Surrogate-model predictions

{"compound": "TiN(100) [Fm3̄m]/GdNbO₄(110) [C2/c]", "method": "surrogate r2SCAN+rVV10", "remark": "this method failed a lab check: work of separation", "work of separation W_sep [J/m²]": 1.23}
{"compound": "Pm-3m NbIr3(100) on F-43m GaSb(100)", "method": "surrogate r2SCAN+rVV10", "remark": "this method failed a lab check: work of separation", "work of separation W_sep [J/m²]": 3.39}
{"compound": "FePt(100) [P4/mmm]/GeTe(111) [Fm3̄m]", "method": "surrogate r2SCAN+rVV10", "remark": "this method failed a lab check: work of separation", "work of separation W_sep [J/m²]": 2.44}
{"compound": "Fd-3m Fe3O4(100) on F-43m ZnSe(100)", "method": "surrogate r2SCAN+rVV10", "remark": "this method failed a lab check: work of separation", "work of separation W_sep [J/m²]": 1.1}